ML estimates for possibly hypothetical materials

Formula & Theory & Remark & Ideal work of separation (W$_{sep}$) [J m⁻²] \\
\hline
cubic SrO(100)/cubic TiC(100) & ML-r2SCAN+rVV10 & this method failed a lab check & 0.78 \\